Machine-learning estimates, not calculations

La2O3 (P-3m1), +1 state of Cl(i), hexagonal; ML-HSE06; rate-limiting migration barrier 1.23 eV
Hf0.5Zr0.5O2 in hafnia's polar orthorhombic form, with Hf and Zr in alternate (001) planes, extra, interstitial Be atom beside a Ba atom occupying a Hf site; ML-estimated HSE06 (remark: shallow levels aren't counted); transition level above valence band (+2/0) 1.18 eV
diamond cubic Si (Fd-3m), Sc on Si's site next to interstitial Co; estimated HSE06; binding energy, neutral complex from neutral partners 1.66 eV
monoclinic ZrO2, In_Zr substitution next to interstitial K; ML-predicted HSE06; pair binding energy (In_Zr(-1) + K_i(+1) → In_Zr–K_i(0)) 0.5 eV
ZnO (P63mc), interstitial B atom [-1], wurtzite; surrogate HSE06; migration barrier 1.38 eV
h-BN (P63/mmc), Ca replacing a B atom beside an As atom occupying a N site; estimated HSE06; binding energy (attraction positive) for As_N(0) + Ca_B(+1) → As_N–Ca_B(+1) 3.11 eV
4H-SiC, interstitial C with Pd occupying one Si site as its nearest neighbour; ML-HSE06 (remark: shallow levels aren't counted); thermodynamic -1/-2 level above the valence band 2.65 eV
GaN, gallium-site tantalum paired with a vanadium interstitial; ML-HSE06; association energy (> 0 is attractive) for (Ta_Ga–vanadium_i)^{••} formed from Ta_Ga^{•} + vanadium_i^{•} 0.38 eV
zinc-blende AlAs, As on Al's site next to Lu on Al's site; estimated HSE06; neutral-state association energy 0.19 eV
bixbyite Y2O3, first-neighbour pair formed by a vacant O site and the Sb_Y substitutional defect; estimated HSE06 (remark: shallow levels aren't counted); CBM-referenced depth of ε(+2/+1) 2.47 eV
α-Al2O3 (R-3c), Sb on Al's site next to a vacancy of Al; estimated HSE06; binding energy (positive if they attract) (Fermi level at the valence band's top) -0.63 eV
GaP (F-43m), interstitial N carrying total charge -2, zinc-blende; ML-estimated HSE06; migration enthalpy 1.38 eV
alpha-quartz GeO2, C_Ge-La_Ge complex; estimated HSE06; pair binding energy (C_Ge(+1) + La_Ge(+1) → C_Ge–La_Ge(+2)) 1.52 eV
wurtzite AlN, substitutional Sb on the Al site with one As atom in place of a host N atom as its nearest neighbour; ML-predicted HSE06; binding energy with pair and constituents neutral 0.71 eV
monoclinic HfO2, Sr_Hf-Na_i complex; estimated HSE06 (remark: shallow levels aren't counted); transition level above valence band (+1/-1) 1.05 eV
garnet Y3Al5O12, B atom at an interstitial site, q = -1; estimated r2SCAN; energy barrier for diffusion (excluding formation) 1.2 eV
zinc-blende GaAs (F-43m), Nb on Ga's site next to Se on As's site; ML-predicted HSE06; pair binding energy (Nb_Ga(0) + Se_As(+1) → Nb_Ga–Se_As(+1)) 0.34 eV
β-Si3N4 (P63/m), C on Si's site next to interstitial Be; ML-estimated HSE06; binding energy in the neutral charge state 3.46 eV
zircon-type HfSiO4, magnesium in place of one silicon atom paired with a manganese interstitial; surrogate HSE06; binding energy (attraction positive) for Mg_Si(-2) + Mn_i(+3) → Mg_Si–Mn_i(+1) 3.45 eV
InGaZnO4 (P2/m), Ta at a site normally held by Zn as a nearest neighbour of a single Co interstitial, an ordered alloy; ML-estimated HSE06 (remark: shallow levels aren't counted); thermodynamic +3/+2 level above the valence band 2.31 eV
zinc-blende ZnSe (F-43m), extra, interstitial Fe atom paired with interstitial O; ML-HSE06 (remark: shallow levels aren't counted); depth of the +2/+1 level below the CBM 1.88 eV
Ge, Ru in interstitial configuration [+4], diamond-cubic; ML-r2SCAN; migration barrier 1.11 eV
α-quartz SiO2, boron substituting for silicon next to a N_i interstitial; ML-predicted HSE06; complex binding energy for total charge +2 2.66 eV
monoclinic Ga2O3, F_O-Te_O complex; estimated HSE06; binding energy of the complex formed via F_O(+1) + Te_O(+2) → F_O–Te_O(+3) -0.34 eV